Task: estimate the ML-r2SCAN meta-GGA result for the (1-10) surface of TlFe5(OH)6F12 (P-1).
Answer: surface energy 0.4 J/m2